Estimates for ideal, clean interfaces

We ran ML-predicted r2SCAN+rVV10 on cubic ScAl3(111) grown on hexagonal NbN(10-12) and found that its work of separation (WoS) is 3.3 J/m2. We ran ML-predicted r2SCAN+rVV10 on cubic ZrN(100) grown on hexagonal Ho(0001) and found that its work of separation (WoS) is 2.28 J/m2.